Machine-learning estimates, not calculations

xenon tetrafluoride (10-2) on La2TiO5(001) by ML-estimated r2SCAN+rVV10 => work of separation 1.5 J/m²
silver(111) on platinum digermanide (010) by ML-estimated r2SCAN+rVV10 => work of separation 1.8 J/m²
Pd3Sn(111) on rhodium silicide (100) by ML-estimated r2SCAN+rVV10 => work of separation 2.8 J/m²
P-62m Pd2Si(10-10) on P63mc GaN(10-10) by ML-estimated r2SCAN+rVV10 (remark: this method failed a lab check: work of separation) => work of separation 2.3 J/m²
Cmcm InPO4(011) on Cmce Ta3I7(001) by ML-estimated r2SCAN+rVV10 => work of separation 0.2 J/m²
tin dioxide (100) on hafnium diselenide (0001) by ML-estimated r2SCAN+rVV10 => work of separation 0.3 J/m²
YPt3(100) on silver oxide (100) by ML-estimated r2SCAN+rVV10 (remark: this method failed a lab check: work of separation) => work of separation 3.2 J/m²
silver(100) on dicalcium silicide (001) by ML-estimated r2SCAN+rVV10 (remark: this method failed a lab check: work of separation) => work of separation 1.5 J/m²